Machine-learning estimates, not calculations

[ML-HSE06] antiferrodistortive SrTiO3, nearest-neighbor pair of Y on the Ti site and Be in place of one Sr atom: equilibrium binding energy at mid-gap = 0.32 eV
[ML-HSE06] 4H-SiC in P63mc, nearest-neighbour pair of S substituting for C and an extra Co atom between lattice sites: binding energy (positive if they attract) (S_C(+2) + Co_i(0) → S_C–Co_i(+2)) = -0.03 eV
[ML-predicted HSE06] monoclinic Ga2O3, F occupying one O site directly beside one Zr atom in place of a host Ga atom: neutral-state association energy = -0.62 eV
[ML-predicted HSE06] wurtzite AlN, complex of a manganese atom occupying an aluminum site and interstitial nitrogen: binding energy associated with Mn_Al(0) + N_i(+1) → Mn_Al–N_i(+1) = 1.1 eV
[estimated HSE06] α-Al2O3 in R-3c, nearest-neighbor pair of a C atom occupying an O site and a B_Al substitution: pair binding energy (B_Al(0) + C_O(0) → B_Al–C_O(0)) = 1.29 eV
[ML-HSE06] anatase TiO2 in I41/amd, complex of an Al atom occupying a Ti site and Fe substituting for Ti (remark: shallow levels aren't counted): thermodynamic charge transition level (+1/0) from the valence band = 0.9 eV
[estimated HSE06] Hf0.5Zr0.5O2 in hafnia's polar orthorhombic form, with Hf and Zr in alternate (001) planes, Lu at a Zr site next to an Y_Zr substitution (remark: shallow levels aren't counted): depth of the +2/+1 level below the CBM = 5.2 eV
[surrogate HSE06] ZrO2 in P42/nmc, migration of interstitial titanium, tetragonal, charge +1: migration barrier = 2.16 eV
[estimated r2SCAN] zinc-blende CdTe, Ru on interstitial sites [0]: kinetic barrier to long-range diffusion = 0.77 eV
[ML-HSE06] β-Si3N4, Sc_Si-Si_N complex (remark: shallow levels aren't counted): ε(+1/0) − E_V = 2.13 eV
[ML-estimated HSE06] monoclinic HfO2 in P21/c, nearest-neighbour pair of substitutional F on the O site and substitutional Te on the O site: E_B (neutral) = 0.76 eV
[ML-predicted HSE06] silicon, Sb occupying one Si site and one Fe atom in an interstitial position on neighbouring sites: binding energy evaluated at mid-gap = -0.17 eV
[ML-HSE06] InGaZnO4 in P2/m, Ta_Ga substitutional defect paired with one B atom in place of a host Ga atom at nearest-neighbour distance, an ordered alloy: neutral binding energy = 0.31 eV
[estimated HSE06] molybdenite (MoS2) in P63/mmc, Sn-on-Mo substitution as a nearest neighbour of Al at a site normally held by Mo (remark: shallow levels aren't counted): transition level for -1/-2 relative to the VBM = 0.41 eV
[ML-HSE06 hybrid DFT] alpha-quartz SiO₂ in P3₂21, pair made of a vanadium interstitial and a sodium interstitial: binding energy Eb (energy released on pairing) for Naᵢ[-] + vanadiumᵢ[0] ⇌ (Naᵢ-vanadiumᵢ)[-] = 1.18 eV
[ML-predicted HSE06] rutile GeO2, C_O-Ta_Ge complex: fixed-charge binding energy (q = +1) = 0.04 eV